At the ML-r2SCAN+rVV10 level, a hexagonal Si₃N₄(101̄0)/tetragonal BaTiO₃(100) junction (remark: this method failed a lab check) shows a W_sep of 2.3 J m-2.
At the ML-r2SCAN+rVV10 level, a Hg₃S₂Cl₂(100)/RbF(100) junction (remark: this method failed a lab check) shows a W_sep of 0.3 J m-2.
According to ML-r2SCAN+rVV10, P4132 Nb3Al2C(100) on F-43m LiZnP(110) (remark: this method failed a lab check) has a W_sep of 2.0 J m-2.
At the ML-r2SCAN+rVV10 level, a hexagonal MoS₂(0001)/CaHCl(001) junction (remark: this method failed a lab check) shows a W_sep of 0.2 J m-2.
According to ML-r2SCAN+rVV10, P63mc PbI2(0001) [4H polytype] on F-43m AlSb(110) (remark: this method failed a lab check) has a W_sep of 0.2 J m-2.
According to ML-r2SCAN+rVV10, I4/mcm TiSb2(101) on Fm-3m K2Te(110), fit 3 (remark: this method failed a lab check) has a W_sep of 0.6 J m-2.
According to ML-r2SCAN+rVV10, an AgBr(100)/BaSnO₃(110) junction, lattice match 2 (remark: this method failed a lab check) has a W_sep of 0.9 J m-2.
According to ML-r2SCAN+rVV10, a TbTe(100)/hexagonal MoTe₂(0001) junction (remark: this method failed a lab check) has a W_sep of 0.5 J m-2.
According to ML-r2SCAN+rVV10, a BiTi₈O₇(010)/Cu₂HgSiS₄(010) junction (remark: this method failed a lab check) has a W_sep of 1.1 J m-2.
At the ML-r2SCAN+rVV10 level, an AgInSe₂(101)/MnPt(101) junction (remark: this method failed a lab check) shows a W_sep of 1.6 J m-2.
At the ML-r2SCAN+rVV10 level, a SnS₂(0001)/YNi₂(111) junction (remark: this method failed a lab check) shows a W_sep of 3.7 J m-2.
According to ML-r2SCAN+rVV10, P42/mnm RuO2(101) on P-4m2 AlInP2(100) [zincblende (110)] (remark: this method failed a lab check) has a W_sep of 1.9 J m-2.
According to ML-r2SCAN+rVV10, a Ca(111)/NdMg₂(100) junction (remark: this method failed a lab check) has a W_sep of 1.4 J m-2.
At the ML-r2SCAN+rVV10 level, an InSe(0001) [P6₃/mmc]/Si(110) junction (remark: this method failed a lab check) shows a W_sep of 0.5 J m-2.
At the ML-r2SCAN+rVV10 level, Pbca HfO2(010) on F-43m GaSb(110) (remark: this method failed a lab check) shows a W_sep of 0.9 J m-2.
According to ML-r2SCAN+rVV10, a LaSe(100)/K₃As(0001) junction, lattice match 2 (remark: this method failed a lab check) has a W_sep of 0.4 J m-2.
According to ML-r2SCAN+rVV10, Pnma NiGe(001) on Ia-3 Sc2O3(110) (remark: this method failed a lab check) has a W_sep of 1.2 J m-2.
At the ML-r2SCAN+rVV10 level, R-3c TeO3(0001) on Pm-3m BaSnO3(100) (remark: this method failed a lab check) shows a W_sep of 2.0 J m-2.
At the ML-r2SCAN+rVV10 level, a Cs(100)/BaAgP(101̄0) junction (remark: this method failed a lab check) shows a W_sep of 0.6 J m-2.
At the ML-r2SCAN+rVV10 level, a Na(111)/Be(101̄1) junction (remark: this method failed a lab check) shows a W_sep of 1.2 J m-2.
At the ML-r2SCAN+rVV10 level, a LuN(100)/Fe₃C(010) junction (remark: this method failed a lab check) shows a W_sep of 2.4 J m-2.
According to ML-r2SCAN+rVV10, a CaPtO₃(110)/ZrAl₃(101) junction (remark: this method failed a lab check) has a W_sep of 5.0 J m-2.
At the ML-r2SCAN+rVV10 level, an YGe(111)/Ni₃C(101̄4) junction, lattice match 2 (remark: this method failed a lab check) shows a W_sep of 3.4 J m-2.
According to ML-r2SCAN+rVV10, Cmcm KCuO2(010) on I-42d MgGeAs2(001) (remark: this method failed a lab check) has a W_sep of 0.3 J m-2.